| Crystal | Space group | Functional | Conduction-band effective mass [mₑ] |
|---|---|---|---|
| AlIrS | Pmn21, no. 31 | ML-r²SCAN | 0.64 |
| CsMgInCl6 | P312, no. 149 | ML-r²SCAN+rVV10 | 0.93 |
| SrSc2O4 | Cmcm | ML-r²SCAN+rVV10 | 0.79 |
| Na3Pb2NpS6 | C2/m, no. 12 | ML-r²SCAN+rVV10 | 9.9 |